Estimates, from a fitted model

Columns: ML-estimated thermal conductivity [W/mK]; ML-estimated average atomic volume [Å³]; ML-estimated bulk modulus [GPa]
CuP7 6.1, 19.2, 46.5
SrSn0.7Pt0.3O3 2.41, 13.0, 160
Ni0.1Cu0.9O 4.31, 10.2, 121
Sb2MnS6 2.03, 22, 31.3
PdK2C2Br2O4 1.28, 21, 16.0
Pt2SrCO5 3.56, 13.6, 89
SnCrTe3 (R-3, rhombohedral) 1.22, 29, 33.1
Zn3Si3B2AsP7 12.6, 17.4, 102
BaIn2GeTe6 0.477, 35, 24.5
HfSiS4 2.72, 22, 49.8
EuCd9SiSn4 5.5, 24, 52
TiPdP 5.5, 14.2, 168
CrGeSe3 (R-3, rhombohedral) 2.77, 22, 41.0
Pb0.95Sn0.05O 1.79, 19.5, 27.3
Cs3Sb2I4Cl5 0.305, 39, 13.7
Mg3Si3Ga2O12 3.99, 9.7, 163
NaNd0.75Yb0.25Si3O8 2.50, 13.3, 86
SnCuTe2 1.86, 28, 38.0
Cd2Si 7.4, 22, 63
TlNdSe2 1.07, 30, 38.8
Nd0.1Pr1.9Pb2O7 1.70, 14.5, 152
ErP5 4.37, 19.9, 67
Bi6BeMnLa3Li 3.99, 28, 54
EuSbPbS3F 0.64, 24, 39.8
Mg3I2Cl12 1.10, 27, 13.6
Ag5RbTe3 0.193, 27, 34.6
SmRbAs4O12 2.56, 14.8, 57
MnSbS3 1.47, 22, 35.9
Ge0.84In0.16 19.3, 22, 66
Sn4Er5PO18 2.31, 12.3, 186
AlScGd2O6 3.13, 11.7, 176
HfCo0.5Al0.5Si 12.0, 15.4, 161